crystal	symmetry	method	estimated E_gap [eV]
YCr₂As₃	Pmmn	ML-r2SCAN+rVV10	0.00